Learned estimates of DFT results for known or invented materials (not simulated directly).

With ML-DFT-r2SCAN, we obtain for tungsten(VI) oxide (001) in P2₁2₁2₁ an ionization potential of 8.14 eV.
With ML-DFT-r2SCAN, we obtain for the (20-21) surface of Ba2Hf7O16 in P-31m an ionization potential of 6.36 eV.
Calculations on ordered MnBr₀.₆Cl₀.₄ (0001) in R3̄m with ML-r²SCAN+rVV10 yield an ionization potential of 5.30 eV.
Calculations on Bi₃InTa₁₂O₃₆ (010) in Cm with ML-DFT-r2SCAN yield an ionization potential of 7.15 eV.
Calculations on Li₂SrSnS₄ (100) in I4̄2m with ML-DFT-r2SCAN yield an ionization potential of 6.81 eV.
Calculations on BiCuP₂Se₆ (101̄2) in P3̄1c with ML-r²SCAN+rVV10 yield an ionization potential of 5.26 eV.
With ML-r²SCAN+rVV10, we obtain for Ca₃Si₂As₄ (111̄) in P2₁/c an ionization potential of 4.31 eV.
With ML-DFT-r2SCAN, we obtain for rubidium hexafluoroantimonate (100) in Fm3̄m an ionization potential of 9.89 eV.
With ML-r²SCAN+rVV10, we obtain for BiCdSbO₆ (112̄2) in P312 an ionization potential of 7.28 eV.
With ML-r²SCAN+rVV10, we obtain for the (10-10) surface of CaSe in P63mc an ionization potential of 5.42 eV.
Calculations on Rb₂InAgSb₄S₁₀ (110) in Ia3̄ with ML-r²SCAN+rVV10 yield an ionization potential of 4.65 eV.
With ML-DFT-r2SCAN, we obtain for CsCl-type strontium oxide (111) an ionization potential of 3.23 eV.
With ML-DFT-r2SCAN, we obtain for V₂SbO₆F (110) in Imma an ionization potential of 6.73 eV.
Calculations on the (100) surface of Sn2GeO4 in Fd-3m with ML-DFT-r2SCAN yield an ionization potential of 5.21 eV.
Calculations on Cd₃(CO₃)₂ (011̄8) in R3̄c with ML-DFT-r2SCAN yield an ionization potential of 5.83 eV.
With ML-DFT-r2SCAN, we obtain for KZnSb (101̄0) in P6₃/mmc an ionization potential of 3.17 eV.
With ML-r²SCAN+U, we obtain for tetragonal strontium magnesium tungstate (100) an ionization potential of 6.05 eV.
Calculations on Sr₂ZnO₃ (010) in Fddd with ML-DFT-r2SCAN yield an ionization potential of 3.73 eV.
With ML-DFT-r2SCAN, we obtain for the (100) surface of Rb2K3TcO6 in C2/m an ionization potential of 2.96 eV.
Calculations on the (101) surface of Cd2SiTe4 in I-4 with ML-DFT-r2SCAN yield an ionization potential of 5.41 eV.
With ML-r²SCAN+U, we obtain for BaPbCdF₆ (0001) in P3m1 an ionization potential of 6.88 eV.
Calculations on the (001) surface of Rb2SrTa2O7 in I4/mmm with ML-DFT (LDA) yield an ionization potential of 3.83 eV.
Calculations on ordered Zn₀.₂₅Cd₀.₇₅Te (101̄0) in P6₃mc with ML-r²SCAN+rVV10 yield an ionization potential of 5.49 eV.
With ML-r²SCAN+rVV10, we obtain for samarium niobate (011̄) in P1̄ (remark: 4f levels left out) an ionization potential of 7.04 eV.